Neither calculated nor measured, every value below is a machine-learned model's estimate of what the named method would find. Some random noise has been added.

Applied to Sn(100)/B-terminated ScB2(0001) with 11.7 atoms of Zr per square nanometre between film and substrate (remark: not checked against measurements), surrogate r2SCAN gives the film-substrate work of separation (including relaxation, with the impurity remaining on the surface where it is more stable) as about 2.8 J/m^2.
If surrogate r2SCAN is used for an interface holding H at an areal density of 6.0 nm^-2 between Sb(0001) and NiSi(011) (remark: not checked against measurements), the resulting relaxed separation energy per unit area is 0.1 J/m^2.
What does surrogate HSE06 give for the binding energy (positive if they attract) (between neutral defects) of the H–Sc complex (H_i–Sc_i) in 4H-SiC (#186)? about 1.22 eV.
According to surrogate r2SCAN, the relaxed work of separation (cost per unit area of detaching the film, with the impurity on the more favourable face) for an interface holding a sheet density of 6.5e14 B atoms per cm² between Zn(0001) and rutile-type TiO2(110) (remark: not checked against measurements) equals 0.50 J/m^2.
With surrogate HSE06, the Eb (neutral defects, positive means attraction) for a Si vacancy defect next to Ta on the Ge site (Vac_Si–Ta_Ge) in zinc-blende SiGe (ordered alloy) is 3.0 eV.
With the surrogate HSE06 functional, the interstitial trapping energy (energy before capture minus energy after, neutral charge states throughout) for the defect in Ge made by adding the Nb_i defect to the vacancy-centred SeV cluster works out to 2.7 eV.
System: a monovacancy with one Mg and three S substituted in its first shell in diamond cubic Si (Fd-3m) (remark: all defects neutral); functional: surrogate HSE06; total vacancy-dopant binding energy: 9.7 eV.
For Cr(110) on LiTaO3(10-10) with S at a dose of 8.5e14 cm^-2 where the two meet (remark: not checked against measurements), the relaxed interfacial work of separation expected from surrogate r2SCAN is about 0.0 J/m^2.
We report the surrogate r2SCAN bulk-to-interface segregation energy for the a-Al2Si2O7/Ge(001) heterointerface hosting one H atom in an interstitial position (remark: an idealized interface; a learned potential made the glass) as -1.80 eV.
For a system consisting of interstitial Mo at the Si(111) face beneath a layer of VIr (remark: an idealized interface), the surrogate r2SCAN interface segregation energy (lowest-energy interface site minus semiconductor bulk site) is -2.1 eV.
Surrogate r²SCAN+rVV10 | an interface holding 8.5 Ti atoms per square nanometre between Rh(111) and MoN(10-11) (remark: this method has passed no lab check, and failed one on pairs that react) | relaxed adhesion energy (work per area to split the interface, minimized over which surface keeps the impurity) | about 4.83 J/m^2
Evaluating the binding energy (positive if they attract) (between neutral defects) for N on F's site next to interstitial S in CaF2 (Fm-3m) with surrogate HSE06 gives 4.3 eV.
Surrogate r2SCAN | an interstitial W atom at the interface of Si(111) with an overlayer of MoNi4 (remark: an idealized interface) | segregation energy (final minus initial energy as the dopant leaves the semiconductor interior for the best interface site) | about -3.2 eV
At the surrogate r²SCAN+rVV10 level, the impurity-modified work of separation for an overlayer of W(110) on YAlO3(010) with a sheet density of 1.3e15 C atoms per cm² at the buried interface (remark: this method failed a lab check: a work of adhesion's change between two substrates) is 2.12 J/m^2.
